The ML-estimated forbidden gap of Ca6BP2N3 is on the order of 1.71 eV.
The ML-estimated forbidden gap of Ti$_4$Ba$_2$S$_9$F$_2$ is on the order of 1.43 eV.
The ML-estimated forbidden gap of W0.25S0.75O2 is on the order of 2.61 eV.
The ML-estimated forbidden gap of In$_{0.89}$Ga$_{0.11}$CuTe$_2$ is on the order of 1.07 eV.
The ML-estimated forbidden gap of CsGdSe$_2$O$_6$ is on the order of 5.21 eV.
The ML-estimated forbidden gap of ZnLa2O6 is on the order of 3.01 eV.
The ML-estimated forbidden gap of NiZn$_5$O$_6$ is on the order of 3.53 eV.
The ML-estimated forbidden gap of CdBiRbSe$_3$ is on the order of 0.73 eV.